Estimated by a model fitted to DFT

Q: What does ML-r²SCAN+rVV10 give for the YPo(100) (Fm$\bar{3}$m)/AcOBr(001) (P4/nmm) interface (remark: this method failed a lab check: work of separation)?
A: The W$_{sep}$ is 0.32 J/m^2.

Task: estimate the ML-r²SCAN+rVV10 result for the ZrRu(100) (Pm$\bar{3}$m)/LaRh(001) (Cmcm) interface.
Answer: W$_{sep}$ 3.23 J/m^2

Q: What does ML-r²SCAN+rVV10 give for the Co$_{2}$MnGe(100) (Fm$\bar{3}$m)/Ba$_{2}$ZnN$_{2}$(101) (I4/mmm) interface (remark: this method failed a lab check: work of separation)?
A: The W$_{sep}$ is 1.12 J/m^2.

Task: estimate the ML-r²SCAN+rVV10 result for AlN(11$\bar{2}$0) with a Na(110) overlayer (remark: this method failed its lab check).
Answer: W$_{sep}$ 0.82 J/m^2

Task: estimate the ML-r²SCAN+rVV10 result for the YZn(100) (Pm$\bar{3}$m)/Ni$_{3}$B(001) (Pnma) interface.
Answer: W$_{sep}$ 4 J/m^2

Q: What does ML-r²SCAN+rVV10 give for R-3 Pd20Te7(11-20) on P-3m1 Nd2O3(0001) (remark: this method failed a lab check: work of separation)?
A: The W$_{sep}$ is 1.06 J/m^2.

Q: What does ML-r²SCAN+rVV10 give for the CaWO$_{4}$(112) (I4$_{1}$/a)/SnSb$_{2}$Te$_{4}$(0001) (R$\bar{3}$m) interface?
A: The W$_{sep}$ is 0.28 J/m^2.

Q: What does ML-r²SCAN+rVV10 give for the MoC(10$\bar{1}$0) (P$\bar{6}$m2)/BaTiO$_{3}$(110) (P4mm) interface (remark: this method failed a lab check: work of separation)?
A: The W$_{sep}$ is 1.77 J/m^2.

Task: estimate the ML-r²SCAN+rVV10 result for the Nb$_{3}$Si$_{2}$(110) (P4/mbm)/YbPd(110) (Pm$\bar{3}$m) interface.
Answer: W$_{sep}$ 3.36 J/m^2

Q: What does ML-r²SCAN+rVV10 give for the ZrRh$_{3}$(110) (Pm$\bar{3}$m)/MgBr$_{2}$(0001) (P$\bar{3}$m1) interface (remark: this method failed a lab check: work of separation)?
A: The W$_{sep}$ is 0.63 J/m^2.

Q: What does ML-r²SCAN+rVV10 give for the Pd$_{2}$B(010) (Pnnm)/LiZnN(100) (F$\bar{4}$3m) interface (remark: this method failed a lab check: work of separation)?
A: The W$_{sep}$ is 2.11 J/m^2.

Task: estimate the ML-r²SCAN+rVV10 result for the Ti$_{5}$Se$_{4}$(110) (I4/m)/VB(111) (Cmcm) interface.
Answer: W$_{sep}$ 2.14 J/m^2